Machine-learning estimates, not calculations

CuMnAs(100) on top of potassium chloride (110) by ML-estimated r2SCAN+rVV10 (remark: this method failed a lab check: work of separation) → work of separation W_sep 0.51 J m⁻²
scheelite-type strontium molybdate (001)/cadmium(0001) interface by ML-estimated r2SCAN+rVV10 (remark: this method failed a lab check: a work of adhesion's change between two substrates) → work of separation W_sep 0.38 J m⁻²
MgO2H2(0001) on top of potassium cuprate(III) (110) by ML-estimated r2SCAN+rVV10 → work of separation W_sep 0.51 J m⁻²
niobium(110) on top of Sr4P2O(110) by ML-estimated r2SCAN+rVV10 (remark: this method failed a lab check: work of separation) → work of separation W_sep 1.12 J m⁻²
I4/mcm W5Si3(100) on Pmc21 AlGaN2(110) [wurtzite (10-10)] by ML-estimated r2SCAN+rVV10 (remark: this method failed a lab check: work of separation) → work of separation W_sep 1.9 J m⁻²
P-6m2 WN(0001) on I41/amd YSi2(001) by ML-estimated r2SCAN+rVV10 → work of separation W_sep 4.34 J m⁻²
hafnium(0001) on top of Cs2PtC2(10-10) by ML-estimated r2SCAN+rVV10 (remark: this method failed a lab check: work of separation) → work of separation W_sep 0.6 J m⁻²
I4/mmm Gd2BiO2(101) on Fm-3m NiSi2(110) by ML-estimated r2SCAN+rVV10 → work of separation W_sep 1.13 J m⁻²
titanium hydride (101) on top of wurtzite copper(I) iodide (10-10) by ML-estimated r2SCAN+rVV10 (remark: this method failed a lab check: work of separation) → work of separation W_sep 0.61 J m⁻²
lead(100) on top of monoclinic alumina(100) by ML-estimated r2SCAN+rVV10 (remark: this method failed a lab check: work of separation) → work of separation W_sep 0.37 J m⁻²
aluminum(110) on top of cobalt digermanide (111) by ML-estimated r2SCAN+rVV10 → work of separation W_sep 2.08 J m⁻²
Ti6Ge5(010) on top of silicon(110) by ML-estimated r2SCAN+rVV10 (remark: this method failed a lab check: work of separation) → work of separation W_sep 2.39 J m⁻²
tungsten carbide (10-10) on top of magnesium silicon arsenide (101) by ML-estimated r2SCAN+rVV10 (remark: this method failed a lab check: work of separation) → work of separation W_sep 1.77 J m⁻²
ScRh3(110) on top of beryllium carbide (111) by ML-estimated r2SCAN+rVV10 (remark: this method failed a lab check: work of separation) → work of separation W_sep 2.8 J m⁻²
Ir(001) on SrSnO3(001) (orthorhombic perovskite structure) by ML-estimated r2SCAN+rVV10 (remark: this method failed a lab check: a work of adhesion's change between two substrates) → work of separation W_sep 2.55 J m⁻²
Pm-3m FeNi3(100) on C2/m NbTe2(10-1) by ML-estimated r2SCAN+rVV10 → work of separation W_sep 2.11 J m⁻²
Fm-3m Ni(111) on I-4 Ni3P(100) by ML-estimated r2SCAN+rVV10 → work of separation W_sep 3.83 J m⁻²
Na2PtO2(011) on top of thallium indium diselenide (100) by ML-estimated r2SCAN+rVV10 → work of separation W_sep 0.44 J m⁻²
vanadium nitride (100) on top of scandium digermanide (021) by ML-estimated r2SCAN+rVV10 → work of separation W_sep 1.3 J m⁻²
P-3m1 Sc2C(0001) on P-31c Ti6O(0001) by ML-estimated r2SCAN+rVV10 → work of separation W_sep 3.15 J m⁻²
CuAu(101) on N-ended Ta2N(11−21) (ε-Fe2N structure) by ML-estimated r2SCAN+rVV10 (remark: this method has passed no lab check, and failed one on pairs that react) → work of separation W_sep 1.98 J m⁻²
silver gallium telluride (101) on top of lanthanum fluoride selenide (0001) by ML-estimated r2SCAN+rVV10 → work of separation W_sep 0.52 J m⁻²
yttrium monosilicide (010) on top of arsenic trisulfide (010) by ML-estimated r2SCAN+rVV10 (remark: this method failed a lab check: work of separation) → work of separation W_sep 1.71 J m⁻²
thortveitite-type yttrium disilicate (111)/gallium(010) interface by ML-estimated r2SCAN+rVV10 (remark: this method failed a lab check: a work of adhesion's change between two substrates) → work of separation W_sep 0.62 J m⁻²